Estimates from a network trained on simulations for possibly hypothetical materials (not simulated directly):

formula & symmetry & theory & lead of parallel spins over the best other order [meV per magnetic atom] \\
\hline
CeNb2Co2BiO14 & C2 & ML-r²SCAN+U+rVV10 & -2 \\
orthorhombic Nb2FeRhSi2 & Pmc21, #26 & ML-r²SCAN & -42 \\
tetragonal TaCo4Al3 & I4/mmm, #139 & ML-r²SCAN & 9 \\
orthorhombic AgGdTi2O6 & Pmc21, #26 & ML-r²SCAN & -1 \\
Sr3Mg6V2O13 & P3121 & ML-r²SCAN+U & -1 \\
monoclinic Co2TcS4 & C2/m, #12 & ML-r²SCAN+rVV10 & -65 \\
cubic Eu2Th2O7 & Fd-3m, #227 & ML-HSE & 2 \\
Ta9NbCoSiC3 & Cmc21 & ML-r²SCAN & -6 \\